Machine-learning estimates, not calculations

ML-estimated HSE06 gives the Lu_Hf-Mn_Hf pair in monoclinic HfO2 (P21/c) a fixed-charge binding energy (q = +2) of 0.33 eV.
ML-predicted HSE06 gives Sr occupying one Al site with substitutional Ca on the Al site as its nearest neighbour in α-Al2O3 (R-3c) a reaction energy gain for Ca_Al(0) + Sr_Al(+1) → Ca_Al–Sr_Al(+1) of 1 eV.
ML-HSE06 gives Sc in place of one Si atom paired with interstitial Be in 4H-SiC a binding energy when E_F lies at mid-gap of 1.96 eV.
ML-predicted HSE06 predicts that a nearest-neighbor pair of substitutional Zn on the Ga sublattice and Te on the N site in wurtzite GaN has a binding energy (positive if they attract) (Te_N(+1) + Zn_Ga(0) → Te_N–Zn_Ga(+1)) of 1.5 eV.
ML-HSE06 gives an extra Li atom between lattice sites as a nearest neighbour of the Mg-on-Zr substitution in monoclinic ZrO2 (P21/c) a binding energy (positive if they attract) (Mg_Zr(-2) + Li_i(+1) → Mg_Zr–Li_i(-1)) of 1.08 eV.
estimated HSE06 predicts that Y substituting for Al in the first coordination shell of the Na interstitial in wurtzite AlN has a binding energy for all-neutral constituents of 0.35 eV.
ML-estimated HSE06 gives interstitial Cl with the Pt-on-Si substitution as its nearest neighbour in silicon a charge-conserving binding energy for Pt_Si(-1) + Cl_i(0) → Pt_Si–Cl_i(-1) of 1.37 eV.